The numbers that follow are not calculations or measurements: all are machine-learned estimates of what the specified method would give. Some random noise has been added.

If surrogate DFT (r2SCAN) is used for Tl(0001) on Si2N2O(110) with 5.9 boron atoms per square nanometre between them (remark: not checked against measurements), the resulting relaxed separation work (lower of the values for leaving the impurity on the film or on the substrate) is 0.8 J m⁻².
With exchange and correlation described by surrogate hybrid DFT (HSE06), the E_bind (neutral pair from neutral constituents, isolated defects minus complex) for a Hf-on-La substitution neighboring a H-on-O substitution (Hf_La–H_O) in A-La2O3 is 2.7 eV.
The pair binding energy (energy cost of separating the pair) for neutral defects obtained with surrogate hybrid DFT (HSE06) for the Ni–Fe complex (Niᵢ–Fe_Si) in silicon-I is about 1.6 eV.
The short answer is that the surrogate DFT (r2SCAN) segregation energy (dopant energy at the best interface site minus that inside the semiconductor) for interstitial carbon at the plane of contact between TaB and Si(110) (remark: an idealized interface) is about -2.5 eV.
